ZnPbRbBr5 [#15]; ML-r²SCAN+rVV10; effective mass (holes) 1.06 mₑ
film of F-43m InP(110) on Fd-3m La2Zr2O7(110); ML-r²SCAN+rVV10 (remark: this method failed a lab check); W_sep 0.65 J/m²
a-Si0.8Ga0.2O1.63N0.18/GaN; ML-r²SCAN with hybrid band edges (remark: a learned potential made the glass; this method failed a lab check); conduction band discontinuity (Si0.8Ga0.2O1.63N0.18 minus GaN) 3.01 eV
melt-quenched amorphous 87HfO2–7SrO–6MgO (mol%); ML-r²SCAN (remark: a learned potential made the glass); static dielectric constant 18.2
BeMg2Li3As3 [#156]; ML-r²SCAN; predicted VBM–CBM gap 1.48 eV
Mg3Sc3O(111) surface [#227]; ML-r²SCAN; specific surface energy 1.02 J/m²
interface of Si1−xGex (x = 0.875) with Si1−xGex (x = 0.21875), coherently strained to (001)-oriented Si0.15625Ge0.84375; ML-HSE06 + spin-orbit coupling (remark: this method failed a lab check); conduction band step from Si0.125Ge0.875 to Si0.78125Ge0.21875 -0.61 eV
amorphous Al49Ti36Si15 oxide; an ML model of a learned potential; ρ 3.29 g/cm³
Zr3PtAg2Al3 [P3]; ML-r²SCAN; intrinsic resistivity at 300 K 77 μΩ cm
interface of InP with AlxGa1−xSb (x = 0.75), coherently strained to (110)-oriented InP; ML-HSE06 + spin-orbit coupling (remark: this method failed a lab check); valence band step from Al0.75Ga0.25Sb to InP -1.05 eV
Sn6Ga3Zn3Sc22 [#15]; ML-r²SCAN; bulk modulus B0 74 GPa
Pt(111) on B-ended Ta2B(001) (CuAl2 structure); ML-r²SCAN+rVV10 (remark: this method failed a lab check); W_sep 5.05 J/m²
Co3LaSb2P4(110) surface [#200]; ML-r²SCAN; work function φ 4.33 eV
Pm-3m SrZrO3(100) grown on Fm-3m YN(100); ML-r²SCAN+rVV10 with HSE06 band edges; valence band step from YN to SrZrO3 -1.89 eV
Ru(10-11)/ML WS2 contact; ML-r²SCAN+rVV10; energy per unit area to separate the interface into unrelaxed slabs 1.58 J/m²
Ru(11-20)/ML PtSe2 contact; ML-r²SCAN+rVV10 with HSE06 band edges (remark: this method failed a lab check); electron injection barrier 1.53 eV
Zr20B6P5N9 [Fmmm]; ML-r²SCAN; shear modulus G 133 GPa
film of F-43m AlP(110) on Immm Na2PtO2(001); ML-r²SCAN+rVV10 (remark: this method failed a lab check); W_sep 0.41 J/m²
ZrWMoO8 [R3]; ML-r²SCAN; effective mass (holes) 6.3 mₑ
ThZr5Ge2O16 [P-42m]; ML-HSE; predicted VBM–CBM gap 5.78 eV
Ru on ZnO(10-10); ML-r²SCAN with HSE06 band edges (remark: this method failed a lab check); electron injection barrier 0.24 eV
Mn6Ca8Ba3Se6S8 [#2]; ML-r²SCAN+rVV10; predicted VBM–CBM gap 1.25 eV
AlBe2PS2 [#161]; ML-r²SCAN and r²SCAN+rVV10; static εr 7.9
IrCuCo4TaEu(31-1) surface [#8]; ML-r²SCAN; r²SCAN adsorption energy of O -1.72 eV
RaRh2(P2O7)2 [Amm2]; ML-r²SCAN; static εr 7.1
bilayer of V2PdSe6; ML-r²SCAN+rVV10 (remark: this method failed a lab check); work of separation W_sep 0.378 J/m²
AuLa2Ge(111) surface [#38]; an ML model of the study of adsorption in HSE06+D4 (starting from r²SCAN's structures); H adsorption energy (HSE06+D4) -0.80 eV
AsTeSe2 [P1]; ML-r²SCAN+rVV10; shear modulus G 5.4 GPa
Pd3P contact to Si(001); ML-r²SCAN; specific interfacial energy 0.10 J/m²
Pd2Au5Ge2 [P-1]; ML-r²SCAN; predicted VBM–CBM gap 0.00 eV
o-HfO2 [#29], tin replacing hafnium (Sn_Hf), growth conditions most conducive to defect formation; ML-r²SCAN with HSE06 band edges (remark: further charges may be stable); E_form (EF at midgap) 0.81 eV
AgTaO(SeO3)2 [Cmcm]; ML-r²SCAN+rVV10; effective mass (holes) 6.8 mₑ